Machine-learning estimates for possibly hypothetical materials (not first-principles results).

With ML-RPBE, we obtain for a (103)-oriented surface of La<sub>2</sub>Al<sub>5</sub>Ge<sub>2</sub> (lanthanum aluminum germanide) (P4/mmm, #123) a ΔE<sub>ads</sub>(CO) at the RPBE level of -0.7 eV.

Calculations on ScHS(001) surface (P4<sub>2</sub>mc, #105) with an ML model of the study of adsorption in HSE06+D4 (starting from r²SCAN+rVV10's structures) yield an O adsorption energy (HSE06+D4) of 1.4 eV.

Calculations on a (110)-oriented surface of Pt<sub>2</sub>NiGa intermetallic (F-43m, #216) with ML-RPBE yield a ΔE<sub>ads</sub>(CH<sub>3</sub>) at the RPBE level of 0.9 eV.

Calculations on a (20-1)-oriented surface of Ti<sub>2</sub>CuGe<sub>2</sub> (titanium copper germanide) (C2/m, #12) with an ML model of the study of adsorption in HSE06 (starting from r²SCAN's structures) yield an energy of adsorption of CO from the Heyd–Scuseria–Ernzerhof (HSE06) functional of -1.3 eV.

Calculations on the (110) surface of As (Im-3m) with ML-RPBE yield a ΔE<sub>ads</sub>(CO) at the RPBE level of 0.0 eV.

Calculations on a (101)-oriented surface of NaRhSn intermetallic (Pnma, #62) with ML-RPBE yield an adsorption energy of atomic oxygen at the GGA-RPBE level of 0.3 eV.

Calculations on the (001) surface of Sn2Bi25ThAsSe27 (Cm) with ML-RPBE yield an adsorption energy of atomic hydrogen at the GGA-RPBE level of 0.5 eV.

Calculations on KBeAsO<sub>4</sub>(102) surface (I-4, #82) with ML-RPBE yield an adsorption energy of atomic hydrogen at the GGA-RPBE level of 0.4 eV.